# Learned estimates of DFT results (not simulated directly)

With ML-r2SCAN+rVV10, we obtain for a neutral gallium vacancy defect (VGa) in FeGa₂S₅ (Pnma) (in the gallium-rich limit) a formation energy of 2.97 eV.
With ML-PBEsol, we obtain for LaY₂Sn (021) (Cmcm) a work function of 3.00 eV.
With ML-G0W0 with spin-orbit coupling, we obtain for PbY2S4 (Pnma) a predicted band gap of 3.20 eV.
With ML-r2SCAN with HSE06 band edges, we obtain for a Hf₂Ga₃ contact to InGaP₂ (110) (remark: this method failed a lab check) an electron barrier of 0.76 eV.